Values estimated by a neural network for materials that may not exist

compound	symmetry	method	plasma frequency [eV]
InPtRhLa	I-4m2	ML-r²SCAN	4.5
SnMnSc$_2$	P4/mmm	ML-r²SCAN	3.8
Ir$_3$NiCa$_2$	R-3m	ML-r²SCAN	3.8
ZnFeSe$_4$	P2/m	ML-r2SCAN+rVV10	1.9
RhBaSi$_2$	Cmcm	ML-r²SCAN	4.1
Zn$_2$Ag$_8$Cu	C2/m	ML-r²SCAN	8.0
IrRh$_3$Sr$_3$	P2$_1$/c	ML-r²SCAN	2.3
VCe$_3$K$_4$O$_8$	R-3m	ML-r2SCAN+U	0.5